Estimated by a model fitted to DFT

monoclinic HfO2 [P21/c], nearest-neighbour configuration of Sn occupying one Hf site and the Lu-on-Hf substitution by estimated HSE06 => neutral-state association energy 0.15 eV